README: all listed values are machine-learned estimates of what the stated method would give and should not be cited as calculations or measurements. Some random noise has been added.

The estimated r2SCAN data give the relaxed adhesion energy (work per area to split the interface, minimized over which surface keeps the impurity) for W(110) on CaZrO3(001) (orthorhombic perovskite structure) with 8.7 atoms/nm² of Cl trapped beneath the film (remark: not checked against measurements) as 0.1 J/m2.
The estimated r2SCAN functional places the relaxed separation work (lower of the values for leaving the impurity on the film or on the substrate) for the Nb(110)/HfSi(210) (FeB structure) interface with 13.2 N atoms per square nanometre (remark: not checked against measurements) at 1.7 J/m2.
The relaxed separation work that estimated r2SCAN assigns to molybdenum disilicide-type MoSi2(001) covered first with N at 1/2 monolayer coverage and then with Ag(111) (remark: not checked against measurements) is 1.24 J/m2.
For the relaxed work of separation (cost per unit area of detaching the film, with the impurity on the more favourable face) for a layer of W(110) on a substrate of rock salt-type NbN(110) with 9.7 S atoms per square nanometre sandwiched between them (remark: this method has passed no lab check, and failed one on pairs that react), the estimated r2SCAN+rVV10 value is 1.6 J/m².
In the case of CuAu(101) bonded to cuprite-type Cu2O(111) with a sheet density of 8.6e14 Cl atoms per cm² in between (remark: not checked against measurements), the work of separation after relaxation from estimated r2SCAN is 0.6 J/m².
The estimated r2SCAN+rVV10 result for the film-substrate work of separation (including relaxation, with the impurity remaining on the surface where it is more stable) of the interface between Sn(100) and Ga2O3(100) (β-gallia structure) containing Cl at 7.3 atoms per nm² (remark: this method failed a lab check: a work of adhesion's change between two substrates) is 0.2 J/m2.
Result for the Os(0001)/TaN(10-11) (ε-TaN structure) stack with B at 1/3 monolayer coverage between the layers (remark: this method has passed no lab check, and failed one on pairs that react), estimated r2SCAN+rVV10 level, relaxed interfacial work of separation: about 3.8 J/m².
At the estimated r2SCAN+rVV10 level, the work of adhesion (energy per area to part the interface into relaxed surfaces, leaving the impurity where the energy is lower) for an interface holding S impurities at 6.8e14 cm⁻² between Sn(100) and rock salt-type ZrN(110) (remark: this method has passed no lab check, and failed one on pairs that react) is 0.65 J/m².
What does estimated r2SCAN+rVV10 give for the relaxed film-substrate work of separation of Ag(111)/MoO2(-101) (tugarinovite structure) with S at 11.1 atoms per nm² between film and substrate (remark: this method has passed no lab check, and failed one on pairs that react)? 0.71 J/m2.
With exchange and correlation described by estimated r2SCAN+rVV10, the relaxed interfacial work of separation for the Pd(111)/PdCoO2(01-12) (delafossite structure) boundary decorated with 4.8 atoms of O per square nanometre (remark: this method has passed no lab check, and failed one on pairs that react) is 1.8 J/m2.
Estimated interfacial work of separation (both surfaces relaxed, impurity retained by the one that binds it more strongly) for the interface between CuPd(110) and monoclinic tungsten trioxide-type WO3(010) containing 6.3 atoms/nm² of H (remark: not checked against measurements) (estimated r2SCAN): 0.3 J/m².
Result for the TiAl(101)/CrB-type TaB(111) interface with an amount of N equivalent to 0.83 ML (remark: this method has passed no lab check, and failed one on pairs that react), estimated r2SCAN+rVV10 level, work of separation (relaxed separated slabs minus the joined interface, per unit area, with the impurity on its preferred side): 2.65 J/m2.
For Be(0001)/KBr(110) (rock salt structure) with H at 0.30 monolayer coverage between film and substrate (remark: this method failed a lab check: a work of adhesion's change between two substrates), the estimated r2SCAN+rVV10 work of adhesion (energy per area to part the interface into relaxed surfaces, leaving the impurity where the energy is lower) is 0.2 J/m2.
Note that the estimated r2SCAN+rVV10 work of separation for TiN(001) (rock salt structure) coated with Fe(110), with H at 0.40 monolayer coverage at the boundary (remark: this method has passed no lab check, and failed one on pairs that react) is about 1.6 J/m2.
The estimated r2SCAN value of the work of separation (relaxed, with the impurity staying on whichever surface gives the lower energy) for the Ni(001)-on-Pd-ended PdCoO2(0001) (delafossite structure) interface carrying 2.1e14 O atoms per square centimetre (remark: not checked against measurements) is 3.6 J/m2.
The value we adopt for the estimated r2SCAN interfacial work of separation of the Rh(001)/B-ended aluminium diboride-type NbB2(0001) boundary decorated with 10.3 atoms/nm² of Mg (remark: not checked against measurements) is about 2.80 J/m2.
